## La2RuSc3P4 [P-4m2]
ML-r²SCAN results
cohesive energy with spin-orbit coupling: 5.41 eV/atom

## AlV<sub>5</sub>NH<sub>5</sub>I<sub>3</sub> [P-1]
ML-r2SCAN+rVV10 results
cohesive energy with spin-orbit coupling: 3.78 eV/atom

## YRhGa<sub>2</sub> [P4/mmm]
ML-r²SCAN results
cohesive energy with spin-orbit coupling: 4.46 eV/atom

## Co<sub>4</sub>GaSb<sub>2</sub> [I4/mcm]
ML-r²SCAN results
cohesive energy with spin-orbit coupling: 3.70 eV/atom

## TlInSb2O6 [P-1]
ML-r2SCAN+rVV10 results
cohesive energy with spin-orbit coupling: 4.12 eV/atom

## K4ZnCdSn2 [P-6m2]
ML-r²SCAN results
cohesive energy with spin-orbit coupling: 1.75 eV/atom

## Mn<sub>5</sub>Pd<sub>6</sub>Al [Immm]
ML-r²SCAN results
cohesive energy with spin-orbit coupling: 4.32 eV/atom

## Ag<sub>3</sub>PbF<sub>7</sub> [Cm]
ML-r²SCAN results
cohesive energy with spin-orbit coupling: 3.09 eV/atom

## Y<sub>3</sub>Rh<sub>2</sub>AgIn<sub>3</sub> [P-62m]
ML-r²SCAN results
cohesive energy with spin-orbit coupling: 4.34 eV/atom

## MgAgZn<sub>2</sub> [Fm-3m]
ML-r²SCAN results
cohesive energy with spin-orbit coupling: 1.97 eV/atom

## NiPd<sub>5</sub>Au<sub>2</sub> [Pbam]
ML-r²SCAN results
cohesive energy with spin-orbit coupling: 4.09 eV/atom

## TlCdScTe3 [Cmcm]
ML-r²SCAN results
cohesive energy with spin-orbit coupling: 2.96 eV/atom